# Values estimated by a neural network for real and hypothetical materials (not first-principles results)

We ran ML-r²SCAN+rVV10 on a TiAlN2(001) [rock salt (100)]/TbNiSb(110) stack (remark: this method failed a lab check) and found that its ideal work of separation is 1.8 J m⁻².

We ran ML-r²SCAN+rVV10 on a fcc Ga(111)/CaF2(111) stack (remark: this method failed a lab check) and found that its ideal work of separation is 0.3 J m⁻².

When an Al(110)/CaMoO4(001) stack is calculated with ML-r²SCAN+rVV10 (remark: this method failed a lab check), the ideal work of separation is 0.9 J m⁻².

We ran ML-r²SCAN+rVV10 on a LuTaO4(010)/MgAl2Se4(0001) stack, lattice match 2 (remark: this method failed a lab check) and found that its ideal work of separation is 0.3 J m⁻².

When a TaN(10-10) [P-6m2]/HfH2(101) stack is calculated with ML-r²SCAN+rVV10 (remark: this method failed a lab check), the ideal work of separation is 2.6 J m⁻².

We ran ML-r²SCAN+rVV10 on a Ti9Se2(010)/BAs(111)B stack (remark: this method failed a lab check) and found that its ideal work of separation is 2.5 J m⁻².

We ran ML-r²SCAN+rVV10 on Fm-3m Rh(100) on P-3m1 Mg3Sb2(0001) (remark: this method failed a lab check) and found that its ideal work of separation is 2.8 J m⁻².

We ran ML-r²SCAN+rVV10 on a MgAl2O4(100)/AlInN2(010) [wurtzite (10-10)] stack (remark: this method failed a lab check) and found that its ideal work of separation is 2.4 J m⁻².